Machine-learning estimates, not calculations

At the estimated HSE06 level, the P_Al-O_i pair in alpha-Al2O3 (remark: shallow levels aren't counted) shows a thermodynamic +2/0 level above the valence band of 2.93 eV. According to ML-predicted r2SCAN, Fe on C moving with a neighbouring V_C [-2] in C (Fd-3m) (diamond-cubic) has a migration barrier of 7.2 eV. At the ML-predicted HSE06 level, a complex of a vacant Zr site and the Be_Zr substitutional defect at nearest-neighbour separation in HfZrO4 (Pc) (an ordered alloy) (remark: shallow levels aren't counted) shows a -1/-2 ionization level above the VBM of 1.63 eV. At the ML-r2SCAN level, Cr(i) carrying total charge +3 in tetragonal ZrO2 shows an energy barrier for diffusion (excluding formation) of 2.55 eV. At the surrogate HSE06 level, the nearest-neighbour pair of the Ni_i defect and one N atom in place of a host O atom in bixbyite Sc2O3 shows a binding energy (positive if they attract) (N_O(+2) + Ni_i(+2) → N_O–Ni_i(+4)) of -0.72 eV. At the estimated HSE06 level, a complex of a single Fe atom replacing Al and the K_Al substitutional defect at nearest-neighbour separation in rhombohedral perovskite LaAlO3 shows a Fermi-level-dependent binding energy at the valence band's top of -0.36 eV. According to ML-predicted HSE06, C on N's site next to interstitial F in wurtzite GaN (P63mc) (remark: shallow levels aren't counted) has a -1/-2 level, VBM-referenced of 1.88 eV. According to ML-estimated HSE06, the B_Zn-Cu_Zn complex in wurtzite ZnO (P63mc) has a binding energy (positive if they attract) (between neutral defects) of 0.51 eV. According to surrogate HSE06, Y occupying one Sn site next to one Si atom in place of a host Sn atom in litharge-type SnO has an association energy for Si_Sn(0) + Y_Sn(+1) → Si_Sn–Y_Sn(+1) of 0.18 eV. At the ML-estimated HSE06 level, a complex of a B_Ge substitution and a N interstitial in zinc-blende SiGe (an ordered alloy) (remark: shallow levels aren't counted) shows a 0/-1 level below the conduction band minimum of 0.45 eV. At the estimated HSE06 level, the 1NN complex of the Be_i defect with substitutional S on the O site in β-Ga2O3 (remark: shallow levels aren't counted) shows a thermodynamic +2/0 level above the valence band of 4.01 eV. At the ML-predicted HSE06 level, Zr substituting for Cd immediately neighbouring substitutional F on the Te site in sphalerite-type CdTe (remark: shallow levels aren't counted) shows a E_C − ε(+3/+1) of 0.72 eV.